Output of a DFT surrogate for materials that may not exist.

Sr2Ca2N3 in C2/m by ML-r²SCAN shifted to the HSE06 gap => index of refraction n for 589 nm light 2.68
MgTa2F12 in C2 by ML-r²SCAN+rVV10 => predicted ∂E_g/∂(ln V) 0.47 eV